## Cd1 Ge1 Li2 Se1 Te3 (Cm)
ML-r²SCAN+rVV10 results
atomic volume: 29.0 Å³/atom

## BaCs2O2 (I41/amd)
ML-r2SCAN meta-GGA results
atomic volume: 30.1 Å³/atom

## Sr4Ir intermetallic (Cmmm)
ML-r²SCAN+rVV10 results
atomic volume: 43.2 Å³/atom

## MoRhPt14 (P4/mmm)
ML-r2SCAN meta-GGA results
atomic volume: 15.2 Å³/atom

## NaCdInBi2 intermetallic (C2/m)
ML-r²SCAN+rVV10 results
atomic volume: 32.1 Å³/atom

## YPdPtAl (P-6m2)
ML-r2SCAN meta-GGA results
atomic volume: 18.8 Å³/atom

## magnesium iridium telluride (MgIr3Te5) (P2/m)
ML-r2SCAN meta-GGA results
atomic volume: 22.9 Å³/atom

## Ba2OIF (P3m1)
ML-r²SCAN+rVV10 results
atomic volume: 27.9 Å³/atom

## Mn7BiSe8 (Fm-3m)
ML-r2SCAN meta-GGA results
atomic volume: 21.4 Å³/atom

## LiLuCdSe3 (P-6m2)
ML-r²SCAN+rVV10 results
atomic volume: 23.7 Å³/atom

## barium palladium nitride (Ba8PdN2) (C2/m)
ML-r²SCAN+rVV10 results
atomic volume: 47.2 Å³/atom

## Ni6 O2 P1 (Pnnm)
ML-DFT-LDA results
atomic volume: 9.92 Å³/atom

## NiZnPt2 intermetallic (Cmmm)
ML-r2SCAN meta-GGA results
atomic volume: 13.6 Å³/atom

## manganese titanium oxide (MnTiO4) (P2/c)
ML-r2SCAN meta-GGA results
atomic volume: 9.52 Å³/atom

## As4 F13 Rb1 (I4/m)
ML-r²SCAN+rVV10 results
atomic volume: 15.4 Å³/atom

## lanthanum bismuth selenide (La5Bi6Se15) (P-3m1)
ML-r²SCAN+rVV10 results
atomic volume: 29.9 Å³/atom

## lutetium indium silicide (Lu2InSi2) (P4/mbm)
ML-r2SCAN meta-GGA results
atomic volume: 20.5 Å³/atom

## O2 Sb2 Sr5 (Pnma)
ML-HSE06 hybrid DFT results
atomic volume: 29.0 Å³/atom

## C29 Cs3 Ga3 In2 Te6 (Pnma)
ML-r²SCAN+rVV10 results
atomic volume: 18.9 Å³/atom

## francium silver fluoride (Fr4AgF3) (Cmmm)
ML-r²SCAN+rVV10 results
atomic volume: 33.2 Å³/atom

## zirconium molybdenum nitride (Zr3MoN6) (Iba2)
ML-r²SCANh results
atomic volume: 12.7 Å³/atom

## potassium barium sodium oxide (K4Ba5Na6O10) (Pm)
ML-r2SCAN meta-GGA results
atomic volume: 18.7 Å³/atom

## SnCeO4 (P21/c)
ML-r2SCAN meta-GGA results
atomic volume: 13.3 Å³/atom

## magnesium sulfide (MgS3) (P-421m)
ML-r²SCAN+rVV10 results
atomic volume: 20.6 Å³/atom